A fitted model's guesses for materials that may not exist (not calculations):

Zn24.1W13O63 glass was studied in ML-DFT-r2SCAN (remark: a learned potential made the glass), where its static dielectric constant ε0 equals 12.1.